Predictions of a model fitted to DFT for materials that may not exist (not first-principles results):

Calculations on a dilute Pt impurity in beta-W with ML-r2SCAN yield a solution enthalpy referenced to the pure solute element of -0.06 eV. With ML-r2SCAN, we obtain for YCuO2 in #194 a high-frequency dielectric constant ε∞ (r2SCAN) of 4.60. Calculations on YLu6GaFe2S14 in #19 with ML-HSE06 yield a high-frequency relative permittivity of 6.34. Calculations on Au2GeBi in #166 with ML-r2SCAN yield an electron-phonon resistivity at 300 K of 15.8 μΩ·cm. Calculations on the (101) surface of Cs2SnSe3 in #2 with an ML model of the study of adsorption in HSE06+D4 (starting from r²SCAN's structures) yield a F* adsorption energy ΔE_ads (hybrid DFT, HSE06+D4) of 0.67 eV. With ML-r²SCAN+rVV10 with HSE06 band edges, we obtain for TaS2 (0001) [P63/mmc] deposited on RbErS2 (10-14) [R-3m] (remark: this method failed a lab check; 4f levels left out) an n-SBH of 2.91 eV. With ML-r²SCAN+U, we obtain for SrCu2PdO4 in #20 a me* of 2.04 m₀. With ML-r2SCAN, we obtain for HfRh3 on Si(001), with segregated Mg an interface energy E_int of -0.77 J/m2. Calculations on La5AgGa4 in #139 with ML-r2SCAN yield a ΔEf of -0.55 eV atom⁻¹. Calculations on amorphous Zn–In–Ga–Sn–O (31.9 at.% Zn, 5 at.% In, 4.6 at.% Ga, 4.1 at.% Sn and 54.4 at.% O) with ML-r2SCAN (remark: a learned potential made the glass) yield a low-frequency dielectric constant of 13.4. With ML-r2SCAN, we obtain for one actinium and one molybdenum atom with their lattice sites swapped in Ac2Mo3S12 in #32 (charge: 0) an energy cost of swapping two nearby atoms of 4.04 eV. Calculations on Mo3Ga (100) [Pm-3n] on a FeGa3 (001) [P42/mnm] substrate with ML-r²SCAN+rVV10 (remark: this method failed a lab check) yield a work of separation of 3.93 J/m2.